These notes report only estimates from a machine-learned model of what the named methods would give, not calculations or measurements. Some random noise has been added.

The ML-predicted r2SCAN functional places the relaxed work of separation for In(101) on Hf-ended aluminium diboride-type HfB2(0001) with an amount of Cl equivalent to 0.50 ML between them (remark: not checked against measurements) at 0.7 J/m2.
Estimated relaxed work of separation for Sr(001) bonded to SnO(001) (litharge structure) with Si at 0.67 monolayer coverage in between (remark: this method failed a lab check: a work of adhesion's change between two substrates) (ML-predicted r2SCAN+rVV10): 0.4 J/m2.
For Bi(0001) on CuAl2-type Ta2Si(101) with 1.86 ML of H between them (remark: not checked against measurements), we find the ML-predicted r2SCAN relaxed work of separation to be 0.43 J/m².
In the case of anti-CdI2-type Ta2C(0001) covered first with Cl impurities at 8.4e14 cm⁻² and then with Nb(110) (remark: this method has passed no lab check, and failed one on pairs that react), the work of separation (relaxed separated slabs minus the joined interface, per unit area, with the impurity on its preferred side) from ML-predicted r2SCAN+rVV10 is about 0.8 J/m2.
